Estimated by a model fitted to DFT

compound  space group  case  functional  result
aluminium nitride  -  pair made of Na at an interstitial site and an As-on-N substitution  ML-predicted HSE06  binding energy (Fermi level at the conduction band minimum, positive = bound) 0.79 eV
4H-carborundum  P63mc, hexagonal  pair made of an In-on-Si substitution and a Be-on-Si substitution  ML-HSE06  binding energy (Be_{Si}²⁻ + In_{Si}¹⁻ ⇌ (Be_{Si}–In_{Si})³⁻, positive = bound) -0.84 eV